Estimates for ideal, clean interfaces

Formula  Functional  Remark  Work of separation per unit area [J/m2]
Cmc21 Ge2ON2(110) on C2/c Nb2O5(100)  ML-estimated r2SCAN+rVV10  -  1.8
P4/mbm Nb3B2(100) on P4/mmm NbRu(110)  ML-estimated r2SCAN+rVV10  -  5.1
P2_1/m Nb2Se3(10-1)/P6_3/mmc Ru(0001)  ML-estimated r2SCAN+rVV10  -  1.8
P-3m1 NiTe2(0001)/I4/mmm In(001)  ML-estimated r2SCAN+rVV10  -  0.7
Ibam SiSe2(100)/P4_2/mnm SnO2(101)  ML-estimated r2SCAN+rVV10  -  0.3
Pm-3n V3Sn(100)/R3m Ga3PO7(11-20)  ML-estimated r2SCAN+rVV10  this method failed a lab check: work of separation  3
P4_2/mnm Bi2MgO6(100)/Fm-3m KI(100)  ML-estimated r2SCAN+rVV10  -  0.5
Pm-3m MgAg(100)/P6_3/mmc Tc(10-10)  ML-estimated r2SCAN+rVV10  -  2.9